According to ML-r2SCAN, amorphous Mg42Al38Hf14C6 oxide (remark: a learned potential made the glass) has a low-frequency dielectric constant of 10.7.

According to ML-r2SCAN, amorphous 62.2Al2O3-31.9SiO2-5.9Ta2O5 (mol%) (remark: a learned potential made the glass) has a low-frequency dielectric constant of 8.1.